Approximate values: calculated results with some random noise added.

For phosphorus at the silicon position complexed with a hydrogen interstitial in sinoite (Si2N2O), the approximate DFT-HSE06 binding energy (positive if they attract) (between neutral defects) is about 3.78 eV.
The entry for cadmium at the gallium position complexed with zinc at the gallium position in GaP records the approximate DFT-HSE06 binding energy (positive if they attract) (between neutral defects) as 0.51 eV.
System: carbon at the aluminum position complexed with calcium at the aluminum position in alpha-Al2O3 (R-3c, No. 167); functional: approximate DFT-HSE06; binding energy (positive if they attract) (between neutral defects): 4.90 eV.
At the approximate DFT-HSE06 level, the binding energy (positive if they attract) (between neutral defects) for tin at the hafnium position complexed with zirconium at the hafnium position in monoclinic HfO2 (P21/c, No. 14) is -0.51 eV.
